Predictions of a model fitted to DFT (not simulated directly)

Calculations on copper dissolved at low concentration in tungsten (W) (space group Pm-3n) with ML-DFT-r2SCAN yield a heat of solution from its element of 1.23 eV.